an ML model of a learned potential gives a-As–Te (31 at.% As and 69 at.% Te) a density of 5.56 g/cc.
an ML model of a learned potential predicts that a-AlTaSiLaO$_x$ (Al:Ta:Si:La = 52:20:17:11) has a density of 4.43 g/cc.
an ML model of a learned potential gives amorphous Si34Al31Mg24Ti11 oxynitride with 40% N a density of 2.95 g/cc.
an ML model of a learned potential gives a-Ta–Ge–As–S (14 at.% Ta, 20 at.% Ge, 12 at.% As and 54 at.% S) a density of 3.84 g/cc.
an ML model of a learned potential predicts that amorphous silicon aluminum oxide (Al/(Si+Al) = 0.04) has a density of 2.18 g/cc.
an ML model of a learned potential gives amorphous germanium magnesium oxide (Mg/(Ge+Mg) = 0.07) a density of 3.18 g/cc.
an ML model of a learned potential gives a-Si-Mg-Ti-O-N (cation ratio Si:Mg:Ti = 56:37:7, N/(N+O) = 0.36) a density of 2.81 g/cc.
an ML model of a learned potential predicts that amorphous Si40Lu32La24Ti4 oxynitride with 16% N has a density of 4.90 g/cc.
an ML model of a learned potential predicts that a-Si-Ta-La-O-N (cation ratio Si:Ta:La = 67:27:6, N/(N+O) = 0.34) has a density of 4.41 g/cc.
an ML model of a learned potential predicts that amorphous Si82Ti18 oxynitride with 12% N has a density of 2.48 g/cc.
an ML model of a learned potential gives a-Ge–As–Se (39 at.% Ge, 19 at.% As and 42 at.% Se) a density of 4.60 g/cc.
an ML model of a learned potential predicts that a-YTaPO$_x$ (Y:Ta:P = 68:16:16) has a density of 5.34 g/cc.
an ML model of a learned potential gives a-Si-Sr-O-N (cation ratio Si:Sr = 75:25, N/(N+O) = 0.4) a density of 3.19 g/cc.
an ML model of a learned potential gives a-AlYSiTiO$_x$ (Al:Y:Si:Ti = 38:34:23:5) a density of 3.65 g/cc.
an ML model of a learned potential predicts that a-Ge–Sb–Te–Se (22 at.% Ge, 36 at.% Sb, 20 at.% Te and 22 at.% Se) has a density of 5.48 g/cc.
an ML model of a learned potential predicts that amorphous Au65Al29Sc6 oxynitride with 37% N has a density of 4.92 g/cc.
an ML model of a learned potential gives a-Si–Te–Se–S (24 at.% Si, 10 at.% Te, 39 at.% Se and 27 at.% S) a density of 2.96 g/cc.
an ML model of a learned potential gives a-Ge–Sb–Te (28 at.% Ge, 25 at.% Sb and 47 at.% Te) a density of 5.76 g/cc.
an ML model of a learned potential predicts that a-Mg–Te–Se–S (10 at.% Mg, 9 at.% Te, 71 at.% Se and 10 at.% S) has a density of 4.04 g/cc.
an ML model of a learned potential predicts that a-Ge–Te (52 at.% Ge and 48 at.% Te) has a density of 5.38 g/cc.
an ML model of a learned potential predicts that amorphous silicon scandium oxide (Sc/(Si+Sc) = 0.07) has a density of 2.24 g/cc.
an ML model of a learned potential predicts that amorphous Se72Sr16Y12 oxide has a density of 3.90 g/cc.
an ML model of a learned potential gives a-Ge–Te–S (23 at.% Ge, 65 at.% Te and 12 at.% S) a density of 4.99 g/cc.
an ML model of a learned potential gives amorphous La67Si29Ti4 oxynitride with 17% N a density of 5.36 g/cc.
an ML model of a learned potential gives amorphous aluminum lanthanum gallium scandium oxide (Al$_{0.65}$La$_{0.14}$Ga$_{0.12}$Sc$_{0.09}$O$_{1.5}$) a density of 3.80 g/cc.
an ML model of a learned potential gives amorphous Se58Al36Y6 oxide a density of 3.42 g/cc.
an ML model of a learned potential predicts that amorphous Se47Sr28Y25 oxynitride with 6% N has a density of 4.29 g/cc.
an ML model of a learned potential predicts that a-Ga–As–S (6 at.% Ga, 42 at.% As and 52 at.% S) has a density of 3.28 g/cc.
an ML model of a learned potential predicts that a-SiScTaO$_x$ (Si:Sc:Ta = 47:27:26) has a density of 4.03 g/cc.
an ML model of a learned potential gives a-Si$_{0.47}$La$_{0.4}$Y$_{0.13}$O$_{1.735}$ a density of 4.52 g/cc.
an ML model of a learned potential predicts that amorphous Ti61Sc31Si8 oxide has a density of 4.06 g/cc.
an ML model of a learned potential predicts that a-GeS (atomic ratio Ge:S = 25:75) has a density of 2.27 g/cc.